Crystal & Space group & Case & Method & Remark & Result \\
\hline
P4mm BaTiO3(100) on Pnma PbBr2(100) & - & - & ML-r²SCAN+rVV10 with HSE06 band edges & - & valence band step from the substrate to the film -0.1 eV \\
CH$_{8}$N$_{3}$O$_{3}$P (100) surface & #4 & from the bulk band edges & ML-HSE06 & - & ionization potential (IP) 6.9 eV \\
Eu2Pt2Ag & Immm & (121) surface & ML-r2SCAN & - & work function 3.1 eV \\
MoS$_{2}$ monolayer in contact with Pd(100) & - & - & ML-r²SCAN+rVV10 with HSE06 band edges & this method failed a lab check & Φ$_{Bn}$ 0.9 eV \\
RbMg$_{3}$PdVO$_{4}$(PO$_{4}$)$_{2}$ & #15 & - & ML-r²SCAN+rVV10 & - & shear elastic modulus 42 GPa \\
Se-As-Ge-Sb glass (28 at.% As, 13 at.% Ge and 6 at.% Sb, balance Se) & - & - & ML-r²SCAN+D3 & a learned potential made the glass & energy of formation per atom -0.1 eV per atom \\
KTaO3/K0.5Ag0.5Ta0.5Nb0.5O3 on LaGaO3(001) & - & - & an ML model of a dielectric-dependent hybrid+SOC & this method failed a lab check & valence band step from the second layer to the first layer -0.6 eV \\
C$_{19}$H$_{18}$OSe & #2 & - & ML-r²SCAN+rVV10 & - & effective mass of holes 8 m_0 \\
amorphous Hf47Nb32Fe21 oxide & - & - & ML-r²SCAN+rVV10 & a learned potential made the glass & mass density 6.9 g/cm3 \\
CoSn$_{6}$IrF$_{6}$ (cobalt tin iridium fluoride) & #148 & - & ML-r²SCAN+rVV10 & - & shear elastic modulus 24 GPa \\
Sc3Ag3Te2Se4 & C2221 & - & ML-r2SCAN & - & clamped-ion permittivity ε$_{∞}$ computed with the r2SCAN functional 11 \\
Rb$_{2}$ZnAsH & #11 & - & ML-r²SCAN+rVV10 & - & conduction-band effective mass 0.4 m_0 \\
PbHf$_{0.75}$Ti$_{0.25}$O$_{3}$–YGa$_{0.25}$Lu$_{0.75}$O$_{3}$ heterointerface, coherently strained to (001)-oriented KNb$_{0.75}$Sb$_{0.25}$O$_{3}$ & - & - & an ML model of a dielectric-dependent hybrid+SOC & this method failed a lab check & valence band step from the second layer to the first layer 0.5 eV \\
TlAgZn14S16 & Cm & N on S's site & ML-r²SCAN+rVV10 with HSE06 band edges & further charges may be stable & acceptor level (0/−) above E$_{v}$ 0.2 eV \\
LiZn$_{3}$InS$_{5}$ (lithium zinc indium sulfide) & #82 & P$_{S}$ defect & an ML model of the study of a defect (r²SCAN+rVV10, against HSE06's band edges, with one trapped carrier's self-interaction removed) & further charges may be stable & defect formation energy for a midgap Fermi level, minimized over the allowed atomic chemical potentials 1.2 eV \\
Ir3AgBe4 & Im-3m & (3 2 1) slab & ML-r2SCAN & - & E$_{surf}$ 2.4 J/m^2 \\
Zn$_{0.1875}$Cd$_{0.8125}$S$_{0.625}$Se$_{0.375}$–Hg$_{0.3125}$Zn$_{0.6875}$Se heterointerface, coherently strained to (001)-oriented InP & - & - & ML-HSE06+SOC & this method failed a lab check & valence band step from the second layer to the first layer -0.5 eV \\
BaCa$_{2}$AlN$_{3}$ (barium calcium aluminum nitride) & #14 & - & ML-r2SCAN & without LO-TO splitting & maximum zone-center phonon frequency (no LO-TO splitting) 678 1/cm \\
SiAlTaScON glass (19.3 at.% Si, 9.3 at.% Al, 5.2 at.% Ta, 3.3 at.% Sc, 47.8 at.% O and 15.1 at.% N) & - & - & an ML model of a learned potential & - & mass density 3.6 g/cm3 \\
Ta$_{3}$Si$_{8}$Pt$_{3}$W$_{2}$ & #181 & - & ML-r2SCAN & - & predicted E$_{g}$ 0.0 eV \\
N-doped hcp-Co at 700 K & - & - & ML-r2SCAN & - & free energy of solute segregation to grain boundaries -0.5 eV \\
Mg-Ag-Au compound MgAgAu & #63 & - & ML-PBEsol & - & bulk modulus B$_{0}$ 100 GPa \\
zirconium & #194 & dilute In impurity & ML-r2SCAN & - & heat of solution with respect to the pure elemental solute -0.9 eV \\
Se-Hf-Sn glass (23 at.% Hf and 11 at.% Sn, balance Se) & - & - & ML-r²SCAN+rVV10 & a learned potential made the glass & Young modulus 36 GPa \\
MgFeO(AsO4) & Cm & - & ML-r2SCAN & without LO-TO splitting & maximum zone-center phonon frequency (no LO-TO splitting) 881 1/cm \\
Be6Cu4Te2Pb3 & P42/mmc & (102) surface & ML-r²SCAN+rVV10 & - & work function 4.3 eV \\
rhombohedral CuGaO$_{2}$(01$\bar{1}$2) with a hexagonal AuSn(0001) overlayer & - & - & ML-r²SCAN+rVV10 & this method failed a lab check & ideal work of separation 0.9 J/m^2 \\
NaGaB$_{2}$O$_{5}$ & #2 & - & ML-r2SCAN & - & predicted E$_{g}$ 5.0 eV \\
RbBaLiPN$_{3}$ & #62 & Va$_{Rb}$ defect & ML-HSE06 & further charges may be stable & donor level (+/0) above E$_{v}$ 0.0 eV \\
ScCrInO$_{5}$F$_{2}$ & #62 & - & ML-r²SCAN+rVV10 & - & E$_{form}$ -2.6 eV per atom \\
amorphous Sn59Hf21Al20 oxide & - & - & ML-r²SCAN+rVV10 & a learned potential made the glass & mass density 6.7 g/cm3 \\
Ir-Mg compound Ir$_{4}$Mg & #87 & (121) surface & ML-RPBE & - & DFT-RPBE OH adsorption energy 0.0 eV \\